CsNdSe2 (R-3m) was studied in ML-r2SCAN meta-GGA, where its lattice contribution to the thermal conductivity at 300 K (directional average, single isotope per element, r2SCAN + BTE) equals 2.53 W m-1 K-1.

Within ML-r2SCAN meta-GGA, the (010) BaSr4Au4 surface (Immm) is found to have a workfunction of 2.46 eV.

Within ML-RPBE, the (10-10) surface of TiMo2In2Zr2 (P3m1) is found to have an adsorption energy of atomic oxygen at the GGA-RPBE level of -2.39 eV.

Within ML-r2SCAN+rVV10, Si0.67Zn0.33Ox glass (remark: a learned potential made the glass) is found to have a density of 2.98 g/cc.

Within ML-r2SCAN+U, a neutral Ca vacancy in CaZrF6 (R-3) (Ca-rich) is found to have a ΔE_f of 14.89 eV.

Within ML-r2SCAN+rVV10, aluminum zirconium oxynitride glass (Al0.58Zr0.42O1.42N0.194) (remark: a learned potential made the glass) is found to have an E of 151 GPa.

Sr2Sc4V3Sb (P-4m2) was studied in ML-r2SCAN+rVV10, where its bare plasma frequency ω_pl equals 1.54 eV.

Within ML-HSE06 hybrid DFT, silicon magnesium oxynitride glass (Si0.88Mg0.12O1.02N0.574) (remark: a learned potential made the glass) is found to have an estimated band gap including tail states of 4.51 eV.